Calculated results with some random noise added

When a pair made of Al incorporated on the Hf sublattice and interstitial F in baddeleyite-type hafnium dioxide is calculated with approximate HSE06 (remark: Al_Hf–F_i(0) can rearrange into a lower defect; Al_Hf–F_i can rearrange into a lower defect), the transition level (−2/0) above E_v is 2.09 eV.